# Values estimated by a neural network for known or invented materials (not calculations)

Calculations on Mg₂Si₂AsSb₃ (space group #5) (calculated at 300 K) with ML-DFT-r2SCAN yield a median mean free path Λ of thermal energy carriers of 191 nm.
With ML-DFT-r2SCAN, we obtain for HfSiAl (space group #65) a product of resistivity and electron mean free path along the most favourable axis of 11.3 ×10⁻¹⁶ Ω m².